Estimates, from a fitted model

# ML-estimated melting point [K]
Pb3IBr12Cl is 500
Nd26Al9Rh8 is 1063
Mn2SO5 is 1341
Al4La3Pb is 1605
YbCd2 is 1012
Sr3Dy2P4S16 [Pbcn] is 1217
Rb2TaSnI11 is 588
HfGe3 is 1388
CsReH4O6 is 587
AsI3O is 438
YbSn13 is 611
Sr2Pr3Br13 is 926
FeN7 is 468
tungsten(III) chloride is 705
Rb12LaMn6Br6Cl21 is 858
Cu4NiSn2S7 is 1014
HfGa5Rh2 is 1465
Cu7Pb2 is 973
ScPt2 is 2149
Na3Sc2Br9 is 790
MoCr2 is 2273